Learned estimates of DFT results for real and hypothetical materials (not first-principles results)

Compound & Symmetry & Theory & Bulk modulus [GPa] \\
\hline
BaSc3FeCo4As8 & P-6m2 & ML-r²SCAN & 92 \\